Estimated by a model fitted to DFT

| compound | theory | work of interfacial separation [J/m^2] |
|---|---|---|
| TiAlN2 (001) [rock salt (100)]/ZrC (100) interface | ML-predicted r²SCAN+rVV10 | 2.1 |
| Fm-3m Ir2P(110) on P-3m1 NiTe2(0001) | ML-predicted r²SCAN+rVV10 | 1.7 |